# Approximate values from a learned model for real and hypothetical materials

ML-r2SCAN+U predicts that MnBi2YO6 in P1 has a magnetic moment of 0.082 Bohr magnetons per atom.
ML-r2SCAN predicts that Ga4Pt3Ca in P4/mmm has an elastic constant C13 of 111 GPa.
ML-r2SCAN gives Zn5AgNi4 in P4/mmm an interband part of Im ε(ω) at a photon energy of 1 eV of 23.6.
ML-r2SCAN predicts that MgZrTi3MnC3 in Pmmn has a lowest Drude plasma frequency of 1.03 eV.
ML-r2SCAN predicts that CuCd3Ti3P2O15 in P-1 has a cohesive energy (E_coh) of 5.33 eV atom⁻¹.
ML-r2SCAN+rVV10 predicts that Pb3SeS3 in P21/m has a κ_min of 0.364 W/(m·K).
ML-r2SCAN+U predicts that GaCrMn2O6 in P1 has a Debye temp. (from avg. phonon frequency) of 731 K.
ML-r2SCAN gives Sc13Zn2InN9 in P2/m a DOS at the Fermi level of 0.290 per eV per atom.